Surrogate-model predictions

According to ML-estimated r2SCAN+rVV10, orthorhombic AgCuS (100)/InSe (0001) (P-6m2) has a work of separation of 0.24 J/m².

According to ML-estimated r2SCAN+rVV10, monoclinic NiPS3 (001)/tetragonal AlInP2 (100) [zincblende (110)] has a work of separation of 0.33 J/m².

According to ML-estimated r2SCAN+rVV10, rhombohedral PdCoO2 (0001)/monoclinic Pt3Si (11-1) has a work of separation of 4.56 J/m².

At the ML-estimated r2SCAN+rVV10 level, tetragonal CoPt (100)/cubic SrTl (111) shows a work of separation of 2.73 J/m².

According to ML-estimated r2SCAN+rVV10, cubic TmAu (110)/tetragonal InGaAs2 (112) [zincblende (110)] (remark: this method failed a lab check: work of separation) has a work of separation of 1.81 J/m².

According to ML-estimated r2SCAN+rVV10, Fm-3m Cs2ZrCl6(111) on I41/amd ThSiO4(100) has a work of separation of 0.58 J/m².

According to ML-estimated r2SCAN+rVV10, hexagonal La (0001)/orthorhombic HfSi (001) has a work of separation of 2.48 J/m².

According to ML-estimated r2SCAN+rVV10, Pmmn Cu3Al(100) on P63/mmc Hf(10-10) has a work of separation of 3.6 J/m².

According to ML-estimated r2SCAN+rVV10, Pnma Ru2Si(100) on P63/mmc CrSb(10-10) has a work of separation of 3.43 J/m².

According to ML-estimated r2SCAN+rVV10, cubic VN (100)/monoclinic ZrO2 (110) (remark: this method failed a lab check: work of separation) has a work of separation of 1.43 J/m².

According to ML-estimated r2SCAN+rVV10, hexagonal Mo2GaC (0001)/hexagonal MoSe2 (0001) (remark: this method failed a lab check: work of separation) has a work of separation of 1.47 J/m².

According to ML-estimated r2SCAN+rVV10, Pm-3m ScAl3(100) on Pm-3m Ba3SnO(100) has a work of separation of 1.4 J/m².

At the ML-estimated r2SCAN+rVV10 level, tetragonal MnF2 (110)/tetragonal K2PdCl4 (100) shows a work of separation of 0.21 J/m².

According to ML-estimated r2SCAN+rVV10, Pm-3m BaMoO3(100) on P63/mmc Nb2GaC(0001) has a work of separation of 3.7 J/m².

At the ML-estimated r2SCAN+rVV10 level, P6/mmm YSi2(11-20) on P-3m1 Co2AlSi2(0001) shows a work of separation of 2.45 J/m².

According to ML-estimated r2SCAN+rVV10, bcc Cr (100)/hexagonal NbB2 (10-11) has a work of separation of 3.55 J/m².

According to ML-estimated r2SCAN+rVV10, Fm-3m ThSe(100) on Fd-3m MgSc2S4(110) (remark: this method failed a lab check: work of separation) has a work of separation of 0.88 J/m².

At the ML-estimated r2SCAN+rVV10 level, B2 HoMg (110)/cubic CdTe (110) (remark: this method failed a lab check: work of separation) shows a work of separation of 1.61 J/m².

At the ML-estimated r2SCAN+rVV10 level, orthorhombic PdSi (111)/bcc Li (110) shows a work of separation of 2.24 J/m².

At the ML-estimated r2SCAN+rVV10 level, orthorhombic Pd3S (001)/cubic CoSi (100) shows a work of separation of 3.09 J/m².

According to ML-estimated r2SCAN+rVV10, Fm-3m YH2(111) on I4/mmm TiAl3(001) has a work of separation of 1.99 J/m².

At the ML-estimated r2SCAN+rVV10 level, fcc Cu (100)/trigonal ThCu2P2 (0001) (remark: this method failed a lab check: work of separation) shows a work of separation of 2.04 J/m².

At the ML-estimated r2SCAN+rVV10 level, P-3m1 MgBr2(0001) on R-3m NaScO2(10-14) shows a work of separation of 0.23 J/m².

According to ML-estimated r2SCAN+rVV10, cubic ZrMo2 (110)/monoclinic Hf2Te (001) has a work of separation of 2.55 J/m².